Estimates, from a fitted model

ML-estimated Debye temperature [kelvin]:
Er2RuPb: 180
Ni0.63Co0.37: 460
Pt0.02Pd0.98: 270
Er0.95Gd0.05: 190
VAu2.8Pt1.2: 200
Au3La3Sb4: 230
Lu2NiB6: 630
Ag3Ba2SbO6: 240
Ba(BC)2: 560
Mn0.3Ge0.7O2: 690
Ge12O4Sr: 270
Ce3Ni4Sb4O2: 260
SrPtTl: 170
CaGe2Cu: 340
BaIr3Sb2 (P6/mmm): 220
Ca2LaSb4Ir: 220